Estimates for ideal, clean interfaces

{"compound": "rhombohedral LaCuO2(11-20) with a monoclinic As2Te3(100) overlayer", "method": "ML-predicted r2SCAN+rVV10", "work of separation [J/m²]": 0.29}
{"compound": "cubic LaSn3(110) with a cubic AuZn(110) overlayer", "method": "ML-predicted r2SCAN+rVV10", "work of separation [J/m²]": 1.71}
{"compound": "trigonal CaMg2Sb2(0001) with a β-Co(111) overlayer", "method": "ML-predicted r2SCAN+rVV10", "remark": "this method failed a lab check: work of separation", "work of separation [J/m²]": 1.68}
{"compound": "trigonal TiSe2(0001) with a cementite-type Cr3C(010) overlayer", "method": "ML-predicted r2SCAN+rVV10", "work of separation [J/m²]": 2.41}
{"compound": "α-BaCu2Se2(001) with a hexagonal Zr5Al3C(10-11) overlayer", "method": "ML-predicted r2SCAN+rVV10", "remark": "this method failed a lab check: work of separation", "work of separation [J/m²]": 3.18}
{"compound": "I-42d MgSiAs2(110) on P63/mmc MnTe(10-10)", "method": "ML-predicted r2SCAN+rVV10", "work of separation [J/m²]": 0.56}
{"compound": "hexagonal Sr(10-10) with a tetragonal MoSi2(101) overlayer", "method": "ML-predicted r2SCAN+rVV10", "work of separation [J/m²]": 2.1}
{"compound": "Im-3m Fe(100) on Pa-3 PtAs2(100)", "method": "ML-predicted r2SCAN+rVV10", "remark": "this method failed a lab check: work of separation", "work of separation [J/m²]": 2.58}